Surrogate-model predictions

formula; case; functional; result
zinc-blende CdTe; Te-site Se with an adjacent Te vacancy carrying total charge -2; surrogate HSE06; energy barrier for diffusion (excluding formation) 1.97 eV
SiC; As_i^-1, 4H; ML-predicted r2SCAN; rate-limiting migration barrier 1.61 eV